Surrogate-model predictions

With ML-HSE06, we obtain for Ga on Si's site next to Re on Si's site in sinoite (Si2N2O) a charge-conserving binding energy for Ga_Si(-1) + Re_Si(0) → Ga_Si–Re_Si(-1) of 0.11 eV.

Calculations on the -4 state of vacancy-mediated Zn_C (V_C partner) in SiC [P63mc] (4H) with ML-predicted r2SCAN yield a migration barrier of 4.22 eV.

Calculations on the 1NN complex of W on the Ga sublattice with the La-on-Ga substitution in wurtzite GaN [P63mc] with ML-predicted HSE06 yield a binding energy associated with La_Ga(0) + W_Ga(+1) → La_Ga–W_Ga(+1) of 0.27 eV.

Calculations on silicon in place of one aluminum atom paired with substitutional tin on the aluminum sublattice in sapphire (Al2O3) with ML-estimated HSE06 yield a binding energy (positive if they attract) (between neutral defects) of 2.65 eV.

With ML-HSE06, we obtain for Lu on Hf's site next to a vacancy of O in polar orthorhombic HfO2 a charge-conserving binding energy for Lu_Hf(-1) + v_O(+2) → Lu_Hf–v_O(+1) of 0.72 eV.

Calculations on a Na atom at an interstitial site beside a Cu interstitial in α-quartz SiO2 with ML-predicted HSE06 (remark: shallow levels aren't counted) yield a +2/0 ionization level above the VBM of 4.46 eV.

Calculations on Mn(i) carrying total charge +2 in YOF [R-3m] (rhombohedral) with ML-estimated r2SCAN yield an activation energy for migration of 1.93 eV.

With ML-HSE06, we obtain for the Ga_Si-Ta_Si pair in β-Si3N4 (remark: shallow levels aren't counted) a -1/-2 thermodynamic level (from VBM) of 5.1 eV.

Calculations on the interstitial Ti atom in charge state +2 in CdTe (zinc-blende) with ML-predicted r2SCAN yield a migration energy of 0.98 eV.

With ML-r2SCAN, we obtain for Pt(i) with charge +2 in SnO (tetragonal) a migration barrier of 1.11 eV.

Calculations on Re substituting Ga and migrating via a Ga vacancy [-2] in zinc-blende GaP with surrogate HSE06 yield an energy barrier for diffusion (excluding formation) of 2.45 eV.

With ML-r2SCAN, we obtain for diffusing Ru interstitials with charge 0 in MoS2 [P63/mmc] (bulk 2H) an activation energy for migration of 1.34 eV.